Machine-learning estimates, not calculations

According to estimated HSE06, F on O's site next to Mo on Hf's site in monoclinic HfO2 (P21/c) has a pairing energy (Fermi level at the host's own trapped hole's level, > 0 is attractive) of -0.57 eV.